Estimated by a model fitted to DFT

[ML-predicted r2SCAN+rVV10] cubic CoAl (110) on a cubic Ir (100) substrate: work of separation = 5.51 J/m²
[ML-predicted r2SCAN+rVV10] Cu(111) on YB2(10−11) (aluminium diboride structure) (remark: this method has passed no lab check, and failed one on pairs that react): work of separation = 2.78 J/m²
[ML-predicted r2SCAN+rVV10] orthorhombic Pd2B (110) on a rhombohedral BaTiF6 (11-20) substrate (remark: this method failed a lab check: work of separation): work of separation = 0.44 J/m²
[ML-predicted r2SCAN+rVV10] Fm-3m TaC(100) on Pm-3m TmIn3(110): work of separation = 1.73 J/m²